Approximate values: calculated results with some random noise added.

Entry for As_Si at the a-Ti0.62(Si,Ge)0.38/Si0.5Ge0.5 contact (sample 3, plane 1, site 1, neighbors: 3 Ti, 2 Ge, 1 Si): approximate HSE06 + SOC E_seg (bulk → site) = -1.56 eV.
Note that the approximate r²SCAN complex binding energy for (Ge_Ga-Mn_Ga)^{+1} from Ge_Ga^{+1} + Mn_Ga^{0} (energy cost of separating the pair) for Ge on Ga's site next to Mn on Ga's site in wurtzite GaN (P63mc) is about -0.05 eV.
In this work, the n-type barrier height for monolayer MoS2 on Au(110) (remark: this method failed a lab check: a barrier's change between two contacts, against spectra) at the approximate r2SCAN+rVV10 with HSE06 band edges level is about 0.16 eV.
Question: For La on Zr's site next to N on O's site in ZrSiO4 (I41/amd), what is the complex binding energy for (La_Zr-N_O)^{+1} from La_Zr^{-1} + N_O^{+2} (energy cost of separating the pair) in approximate r²SCAN? Answer: 0.94 eV.
Approximate HSE06 + SOC | the As_Si impurity at film site 22 in wide sample 6 of the Si/a-Ti0.50Si0.50 interface (local coordination 5 Ti + 2 Si) | change in n-type Schottky barrier height | -0.04 eV
We consider As for Si in plane 1 (site 1, with 1 Co and 3 Si as neighbours) at a contact of amorphous Co0.50Si0.50 on Si, sample 2, for which the approximate HSE06 + SOC change in n-type Schottky barrier height is -0.34 eV.
Approximate r2SCAN+rVV10 with HSE06 band edges | the LiB3O5(100)/rhombohedral LaAlO3(11-20) interface | valence band lineup (LiB3O5 measured from LaAlO3) | -1.36 eV
The short answer is that the approximate r²SCAN metastable ε(0/−1) − E_v for a complex of a P substitutional on Si and a vacant O site (P_Si–Vac_O) in hafnium silicate (I41/amd, #141) is about 4.98 eV.
